Rough figures, taken from calculations and perturbed at random

* HfZrO4 in Pc, Y on Zr's site next to interstitial H, an ordered alloy: approximate HSE06 hybrid DFT E_bind ((Y_Zr–H_i)^{•} from Y_Zr^{×} + H_i^{•}, energy cost of separating the pair) 0.29 eV
* alpha-Al2O3, complex formed by zirconium replacing aluminum and carbon replacing aluminum (Zr_Al–C_Al): approximate HSE06 hybrid DFT (remark: C_Al–Zr_Al(0) has rearranged away from the named sites) E_bind ((C_Al–Zr_Al)^{×} from C_Al′ + Zr_Al^{•}, energy cost of separating the pair) 2.3 eV
* Si, complex formed by antimony at a substitutional site and bismuth at a substitutional site (Sb_Si–Bi_Si): approximate HSE06 hybrid DFT E_bind ((Bi_Si–Sb_Si)^{×} from Bi_Si^{×} + Sb_Si^{•} + e⁻, energy cost of separating the pair) -0.05 eV
* 4H-SiC in P63mc, Al on Si's site next to a vacancy of Si: approximate HSE06 hybrid DFT (remark: Al_Si–v_Si(-4) may not be converged; Al_Si–v_Si can rearrange into a lower defect; v_Si can rearrange into a lower defect) E_bind ((Al_Si–V_Si)′′′′ from Al_Si′ + V_Si′′′, energy cost of separating the pair) -1.24 eV
* hexagonal La2O3 in #164, complex formed by a native oxygen interstitial and hafnium replacing lanthanum (O_i–Hf_La): approximate HSE06 hybrid DFT E_bind ((Hf_La–O_i)^{•} from Hf_La^{•} + O_i^{×}, energy cost of separating the pair) 0.42 eV
* MoS2 in P63/mmc, Zn migration by the interstitial mechanism, bulk 2H, charge +2: approximate HSE06 hybrid DFT ΔEm for migration in the (0 0 1) plane 0.08 eV
* HfO2 in Pca21, Al on Hf's site next to Zr on Hf's site: approximate HSE06 hybrid DFT E_bind ((Al_Hf–Zr_Hf)^{×} from Al_Hf^{×} + Zr_Hf^{×}, energy cost of separating the pair) 0.13 eV
* GaN, complex formed by oxygen replacing nitrogen and germanium replacing gallium (O_N–Ge_Ga): approximate HSE06 hybrid DFT transition level ε(2+/0) measured from the VBM 3.11 eV
* AlN, complex formed by titanium replacing aluminum and hafnium replacing aluminum (Ti_Al–Hf_Al): approximate HSE06 hybrid DFT E_bind (Fermi energy at the valence band edge, energy cost of separating the pair) -0.87 eV
* β-Si3N4 in P63/m, Al on Si's site next to Si on N's site: approximate HSE06 hybrid DFT (remark: Al_Si–Si_N(+4) may not be converged) E_bind ((Al_Si–Si_N)^{••••} from Al_Si^{×} + Si_N^{••} + 2 h⁺, energy cost of separating the pair) 3.46 eV
* alpha-quartz SiO2 in #154, complex formed by magnesium replacing silicon and aluminum replacing silicon (Mg_Si–Al_Si): approximate HSE06 hybrid DFT (remark: the host may rearrange around Al_Si–Mg_Si(0)) acceptor ionization energy (0/-) 2.25 eV
* baddeleyite (ZrO2), complex formed by titanium replacing zirconium and strontium replacing zirconium (Ti_Zr–Sr_Zr): approximate HSE06 hybrid DFT E_bind ((Sr_Zr–Ti_Zr)′′ from Sr_Zr′′ + Ti_Zr^{×}, energy cost of separating the pair) 0.5 eV
* GaAs, complex formed by a gallium monovacancy and boron replacing gallium (V_Ga–B_Ga): approximate HSE06 hybrid DFT (remark: B_Ga–v_Ga can rearrange into a lower defect; v_Ga can rearrange into a lower defect) E_bind ((B_Ga–V_Ga)′ from B_Ga^{×} + V_Ga′, energy cost of separating the pair) 0.14 eV
* c-BN, complex formed by hydrogen in an interstitial position and a boron monovacancy (H_i–V_B): approximate HSE06 hybrid DFT acceptor ionization energy (0/-) 2.03 eV
* TiO2 in I41/amd, Co migration by the interstitial mechanism, anatase, charge +3, unpaired electrons: 2: approximate HSE06 hybrid DFT energy barrier for three-dimensional migration 0.97 eV
* Ge, complex formed by hydrogen in an interstitial position and indium at a substitutional site (H_i–In_Ge): approximate HSE06 hybrid DFT E_bind ((In_Ge–H_i)^{×} from In_Ge′ + H_i^{•}, energy cost of separating the pair) 0.81 eV
* β-Ga2O3, zirconium interstitial migration, q = +4: approximate r2SCAN meta-GGA (remark: In r2SCAN a form with the displaced host atom further from the guest, or the host further rearranged, lies up to 0.2 eV below the lowest compact form) energy barrier for migration along [0 1 0] 1.24 eV
* rhombohedral TaLiO3, platinum interstitial migration, q = +2: approximate r2SCAN meta-GGA energy barrier for three-dimensional migration 0.97 eV